Estimates, from a fitted model

ML-estimated thermal conductivity k [W/mK]:
ZnCO2.94As0.06 3.30
Ge2AlHO6 5.4
Cl5V 1.28
KCaCl3 1.88
Pb2Zn3Te2 5.8
NiGdSb 2.54
MgLi3H5 6.0
CaMnC2O6 3.76
Ga2Na2B2O7 3.38
Gd3Mg0.5Sn0.1Si0.9S7 1.02
MgP 3.64
RuCuO3 6.3
SrH4SO6 1.04
trigonal Mn3Ge2Te6 (P-31c) 1.50
AlCsTe2 1.03
LiY0.8Lu0.2F4 4.51